# Values estimated by a neural network for possibly hypothetical materials (not calculations)

With ML-r2SCAN, we obtain for Rh6IrCu in P4/mmm an intraband plasma frequency of 5.68 eV.
Calculations on MnLaAlO4 in Pca21 with ML-r2SCAN yield a predicted energy gap of 2.03 eV.
Calculations on amorphous As70Y18Al12 oxynitride with 7% N with ML-HSE06 (remark: a learned potential made the glass) yield a predicted electronic gap counting tail states of 4.24 eV.
With ML-r2SCAN+rVV10, we obtain for CsAl2 in Imma a shear modulus μ of 13.4 GPa.
With ML-r2SCAN, we obtain for non-crystalline Si0.45Sr0.26Mg0.15Al0.14O0.857N0.442 (remark: a learned potential made the glass) a predicted electronic gap counting tail states of 3.09 eV.
With ML-r2SCAN, we obtain for Pd2BeSb in Fm-3m a resistivity ρ at 300 K of 34.1 μΩ cm.
With ML-HSE06 + SOC, we obtain for In0.3125Al0.6875Sb/MgSe0.3125Te0.6875 on In0.5625Ga0.4375As(110) (remark: this method failed a lab check) an Ec(MgSe0.3125Te0.6875) - Ec(In0.3125Al0.6875Sb) of 0.21 eV.
Calculations on the (100) surface plane of PbCr2S4 in P4/nnc (from the bulk band edges) with ML-HSE06 yield a valence band maximum below the vacuum level of 5.89 eV.
With ML-r2SCAN, we obtain for ScAu on BeTe(110) a γ_int of -0.13 J/m2.
Calculations on NaLi2Nb2Tc2Bi2P in F-43m with ML-r2SCAN (remark: without LO-TO splitting) yield a highest-frequency Γ mode without LO–TO splitting of 470 cm-1.
Calculations on the (0001) surface plane of Sr2Zn3Ge in R-3m with ML-r2SCAN yield a work function of 2.18 eV.
With ML-r2SCAN+rVV10, we obtain for non-crystalline (SiO2)0.696(Al2O3)0.149(B2O3)0.093(TiO2)0.062 (remark: a learned potential made the glass) a per-atom formation energy of -2.95 eV per atom.